Machine-learning estimates, not calculations

| crystal | space group | system | theory | pair binding energy (Lu_Hf(-1) + Cr_i(-2) → Lu_Hf–Cr_i(-3)) [eV] |
|---|---|---|---|---|
| monoclinic HfO2 | P21/c | Cr_i interstitial beside Lu at a Hf site | surrogate HSE06 | -0.22 |